ML estimates for materials that may not exist (not first-principles results)

With ML-r2SCAN, we obtain for crystalline TiVN2 deposited on a-HfO2, with 7 O/nm² at the interface (remark: a learned potential made the glass) a unrelaxed work of separation of 4.1 J/m².
Calculations on Y3Mg deposited on a-Al2O3 with ML-r2SCAN (remark: a learned potential made the glass) yield a unrelaxed work of separation of 3.6 J/m².
Calculations on crystalline HfNbC2 on amorphous HfO2 with ML-r2SCAN (remark: a learned potential made the glass) yield a unrelaxed work of separation of 1.9 J/m².
With ML-r2SCAN, we obtain for HfZn deposited on a-HfO2 (remark: a learned potential made the glass) a unrelaxed work of separation of 2.9 J/m².